Calculated results with some random noise added

HfO2, +5 state of As_i, polar orthorhombic / approximate r2SCAN / hopping barrier for long-range diffusion (along [0 0 1]): 1.79 eV